Estimates from a network trained on simulations (not simulated directly).

When the F self-interstitial (F(i)) in cubic francium sodium iridium fluoride (Fr2NaIrF6) in Fm-3m, no. 225 is calculated with ML-r2SCAN with HSE06 band edges (remark: further charges may be stable), the transition level above valence band (+1/0) is 0.56 eV. We ran ML-DD-RSH-CAM on a P monovacancy (VP) in monoclinic Ge1 P2 Sr5 in C2, no. 5 (remark: further charges may be stable) and found that its transition level above valence band (+1/0) is 0.88 eV. When a Zn-on-Ag antisite (Zn(Ag)) in orthorhombic silver zinc vanadium oxide (AgZnVO4) in Pca2_1, no. 29 is calculated with ML-r2SCAN with HSE06 band edges (remark: further charges may be stable), the transition level above valence band (+1/0) is 2.68 eV. When the O self-interstitial (O(i)) in triclinic C13H11CdNO7 in P-1, no. 2 is calculated with ML-r2SCAN with HSE06 band edges (remark: further charges may be stable), the transition level above valence band (+1/0) is 0.81 eV.